Estimated by a model fitted to DFT

{"formula": "theta-Al2O3", "sg": "C2/m", "case": "N on O's site next to Zn on Al's site", "xc": "surrogate HSE06", "remark": "shallow levels aren't counted", "location of ε(-1/-2) above the valence band edge [eV]": 3.59}
{"formula": "wurtzite ZnO", "sg": "P63mc", "case": "Si_Zn-Cr_i complex", "xc": "ML-estimated HSE06", "binding energy with pair and constituents neutral [eV]": 0.19}
{"formula": "hexagonal GeO2", "case": "B on Ge's site next to W on Ge's site", "xc": "surrogate HSE06", "binding energy (positive if they attract) (Fermi level at the host's own trapped hole's level) [eV]": -0.12}
{"formula": "zinc-blende CdTe", "case": "single Ag atom replacing Cd in the first coordination shell of the Zr-on-Cd substitution", "xc": "ML-estimated HSE06", "binding energy (positive if they attract) (Ag_Cd(-1) + Zr_Cd(+2) → Ag_Cd–Zr_Cd(+1)) [eV]": 0.57}
{"formula": "4H-SiC", "case": "first-neighbour pair formed by the Ga_C substitutional defect and the Cl_C substitutional defect", "xc": "ML-HSE06", "binding energy (positive if they attract) (Cl_C(-1) + Ga_C(-1) → Cl_C–Ga_C(-2)) [eV]": 0.1}
{"formula": "cubic BN", "case": "W on the B sublattice as a nearest neighbour of Ti occupying one B site", "xc": "surrogate HSE06", "remark": "shallow levels aren't counted", "ε(+2/+1) above the valence band maximum [eV]": 2.75}
{"formula": "beta-Ga2O3", "case": "strontium replacing a gallium atom paired with an extra, interstitial sodium atom", "xc": "ML-estimated HSE06", "binding energy with pair and constituents neutral [eV]": 3.9}
{"formula": "α-quartz SiO2", "sg": "P3221", "case": "Be_i-Fe_i pair", "xc": "ML-HSE06", "charge-neutral pair binding energy [eV]": 0.6}